Approximate values from a learned model (not simulated directly)

Calculations on amorphous C79N21 (ρ = 2.559 g/cm³) with ML-r²SCAN+rVV10 (remark: a learned potential made the glass) yield a formation energy per atom (E_form) of 0.25 eV per atom.

With ML-r²SCAN+rVV10, we obtain for amorphous Si65Y35 oxynitride with 34% N (remark: a learned potential made the glass) a formation energy per atom (E_form) of -2.61 eV per atom.

Calculations on amorphous Ga66Ge21Ni13 with ML-r2SCAN (remark: a learned potential made the glass) yield a formation energy per atom (E_form) of 0.09 eV per atom.

With ML-r²SCAN+rVV10, we obtain for amorphous MgO-SiO2 (molar ratio 76:24) (remark: a learned potential made the glass) a formation energy per atom (E_form) of -2.97 eV per atom.

Calculations on amorphous SiO2-B2O3-Al2O3 (molar ratio 86.4:11.4:2.3) with ML-r²SCAN+rVV10 (remark: a learned potential made the glass) yield a formation energy per atom (E_form) of -2.90 eV per atom.

With ML-r²SCAN+rVV10, we obtain for amorphous TiO2-Ta2O5-SiO2-BaO (molar ratio 60.9:14.9:18.4:5.7) (remark: a learned potential made the glass) a formation energy per atom (E_form) of -3.17 eV per atom.

With ML-r²SCAN+rVV10, we obtain for amorphous GeO2-Ga2O3-TeO2 (molar ratio 74.7:14.9:10.3) (remark: a learned potential made the glass) a formation energy per atom (E_form) of -1.72 eV per atom.

Calculations on amorphous Zn63Si37 oxynitride with 50% N with ML-r²SCAN+rVV10 (remark: a learned potential made the glass) yield a formation energy per atom (E_form) of -1.39 eV per atom.

Calculations on amorphous TiO2-WO3-SiO2-GeO2 (molar ratio 46:33:11:10) with ML-r²SCAN+rVV10 (remark: a learned potential made the glass) yield a formation energy per atom (E_form) of -2.67 eV per atom.

Calculations on amorphous W59In21Si20 oxide with ML-r²SCAN+rVV10 (remark: a learned potential made the glass) yield a formation energy per atom (E_form) of -2.29 eV per atom.

With ML-r²SCAN+rVV10, we obtain for amorphous Nb30Ga21Te26Se23 (remark: a learned potential made the glass) a formation energy per atom (E_form) of -0.40 eV per atom.

With ML-r2SCAN, we obtain for amorphous Hf76Sb24 (remark: a learned potential made the glass) a formation energy per atom (E_form) of -0.26 eV per atom.

With ML-r²SCAN+rVV10, we obtain for amorphous Se68In19Si13 (remark: a learned potential made the glass) a formation energy per atom (E_form) of -0.42 eV per atom.

With ML-r²SCAN+rVV10, we obtain for amorphous SrO-Y2O3-HfO2 (molar ratio 54.8:19:26.2) (remark: a learned potential made the glass) a formation energy per atom (E_form) of -3.50 eV per atom.

With ML-r2SCAN, we obtain for amorphous Cr63Si24B13 (remark: a learned potential made the glass) a formation energy per atom (E_form) of 0.11 eV per atom.

Calculations on amorphous Zn51In29Mo20 oxide with ML-r²SCAN+rVV10 (remark: a learned potential made the glass) yield a formation energy per atom (E_form) of -1.84 eV per atom.